Calculated results with some random noise added

{"formula": "monoclinic HfO2", "sg": "P21/c", "case": "N on O's site", "xc": "approximate hybrid DFT (HSE06)", "transition level above valence band (+4/+2) [eV]": 1.39}